Estimates for ideal, clean interfaces

[ML-predicted r²SCAN+rVV10] SrTe(100) with a Mo5Si3(100) overlayer (remark: this method failed a lab check: work of separation): work of separation W_sep = 1.4 J/m²
[ML-predicted r²SCAN+rVV10] InGaZnO4(11-20) with a PdHg(110) overlayer (remark: this method failed a lab check: work of separation): work of separation W_sep = 1.1 J/m²
[ML-predicted r²SCAN+rVV10] tetragonal GeO2(110) with a ScSi(111) overlayer (remark: this method failed a lab check: work of separation): work of separation W_sep = 1.6 J/m²
[ML-predicted r²SCAN+rVV10] P6/mmm LaGa2(0001) on P-3m1 Ni2In3(01-11): work of separation W_sep = 2 J/m²
[ML-predicted r²SCAN+rVV10] MoGe2(001) with a Ru(0001) overlayer: work of separation W_sep = 4.2 J/m²
[ML-predicted r²SCAN+rVV10] P4mm PbTiO3(210) on R-3m RbLaO2(0001): work of separation W_sep = 0.6 J/m²
[ML-predicted r²SCAN+rVV10] Ga(010)/RhSi(110) interface (remark: this method has passed no lab check, and failed one on pairs that react): work of separation W_sep = 2.1 J/m²
[ML-predicted r²SCAN+rVV10] hexagonal CuAlO2(11-20) with a Mg(10-11) overlayer (remark: this method failed a lab check: work of separation): work of separation W_sep = 1.2 J/m²
[ML-predicted r²SCAN+rVV10] Ba2Nb5O9(001) with a NdCd(110) overlayer: work of separation W_sep = 1.6 J/m²
[ML-predicted r²SCAN+rVV10] WC(10-10) with a NdCd(100) overlayer: work of separation W_sep = 3.5 J/m²
[ML-predicted r²SCAN+rVV10] TbN(100) with a Cr3C2(001) overlayer (remark: this method failed a lab check: work of separation): work of separation W_sep = 2.9 J/m²
[ML-predicted r²SCAN+rVV10] C2/m NbSb2(10-1) on Pm-3n Nb3Ge(111): work of separation W_sep = 2.4 J/m²
[ML-predicted r²SCAN+rVV10] Pmmn Ag3Sn(100) on P63/mmc Mo2GaC(0001): work of separation W_sep = 3.6 J/m²
[ML-predicted r²SCAN+rVV10] Fm-3m La(100) on Cmcm ScGe2(010): work of separation W_sep = 3 J/m²
[ML-predicted r²SCAN+rVV10] SiO2(001) (P41212) with an InNbO4(010) overlayer: work of separation W_sep = 2.7 J/m²
[ML-predicted r²SCAN+rVV10] HfGeO4(112) with a Ho(0001) overlayer (remark: this method failed a lab check: work of separation): work of separation W_sep = 3.3 J/m²
[ML-predicted r²SCAN+rVV10] LaOCl(001) with a Pr2O2S(0001) overlayer: work of separation W_sep = 0.4 J/m²
[ML-predicted r²SCAN+rVV10] B6O(0001) with a TaB2(0001) overlayer (remark: this method failed a lab check: work of separation): work of separation W_sep = 4.6 J/m²
[ML-predicted r²SCAN+rVV10] Cr(110) with an AlTi4N3(0001) overlayer: work of separation W_sep = 4.5 J/m²
[ML-predicted r²SCAN+rVV10] AgMg(110)/Ga-terminated Ti2GaC(0001) interface (remark: this method has passed no lab check, and failed one on pairs that react): work of separation W_sep = 2.2 J/m²
[ML-predicted r²SCAN+rVV10] Im-3m Li(100) on P6422 TaSi2(10-10): work of separation W_sep = 2.1 J/m²
[ML-predicted r²SCAN+rVV10] CuRhO2(10-11) with a CrN(100) overlayer: work of separation W_sep = 2.3 J/m²
[ML-predicted r²SCAN+rVV10] BaSiN2(010) with a NaMgF3(001) overlayer: work of separation W_sep = 0.5 J/m²
[ML-predicted r²SCAN+rVV10] TbZn(110) with a Cu15Si4(110) overlayer: work of separation W_sep = 2.8 J/m²
[ML-predicted r²SCAN+rVV10] WN(0001) with a SrTl(100) overlayer: work of separation W_sep = 3.9 J/m²
[ML-predicted r²SCAN+rVV10] NaO(0001) with a Sc2Si2O7(110) overlayer: work of separation W_sep = 0.9 J/m²
[ML-predicted r²SCAN+rVV10] MnIr(110) with an Os(10-10) overlayer: work of separation W_sep = 5.3 J/m²
[ML-predicted r²SCAN+rVV10] t-ZrO2(101) with a Ti5Al2C3(0001) overlayer (remark: this method failed a lab check: work of separation): work of separation W_sep = 2.4 J/m²
[ML-predicted r²SCAN+rVV10] Cu3NbS4(110) with a HfN(100) overlayer (remark: this method failed a lab check: work of separation): work of separation W_sep = 1.2 J/m²
[ML-predicted r²SCAN+rVV10] Fddd TiGe2(111) on Fm-3m Pb(100): work of separation W_sep = 1 J/m²
[ML-predicted r²SCAN+rVV10] Pt(111)/tetragonal zirconia-structured HfO2(001) interface (remark: this method failed a lab check: a work of adhesion's change between two substrates): work of separation W_sep = 1.3 J/m²
[ML-predicted r²SCAN+rVV10] Im-3m Ta(100) on Pm-3m BaSnO3(100) (remark: this method failed a lab check: work of separation): work of separation W_sep = 3.3 J/m²